Estimates from a network trained on simulations for known or invented materials (not first-principles results).

Compound, Space group, System, Method, Remark, Result
Y2Ta2B4Mo2Ir8Rh, No. 156, -, ML-r²SCAN, -, theoretical density 15 g/cm3
In2ScSr2B2SbO12, No. 1, -, ML-r²SCAN, -, elastic constant C11 231 GPa
ZnCu2GeSe4, No. 121, "Nd-for-Zn substitution (NdZn), at the defect's most favorable μ limit", ML-r2SCAN with HSE06 band edges, further charges may be stable, formation energy at the VBM for charge state -1 3.6 eV
ZnPtCr, No. 189, -, ML-r²SCAN, -, imaginary part of the interband dielectric function at 0.75 eV 48
Sr7MnB6O18, No. 148, -, ML-r2SCAN+U, -, elastic constant C13 55 GPa
AlTiY2N, No. 5, -, ML-r²SCAN, -, T_vis of a 10 nm film 25 %
Nb3Cr2O10, No. 136, -, ML-r2SCAN+U, -, theoretical density 5.4 g/cm3
Ga7CoSi8O28, No. 1, -, ML-r²SCAN, -, E(lowest non-FM order) − E(FM) 0 meV per magnetic atom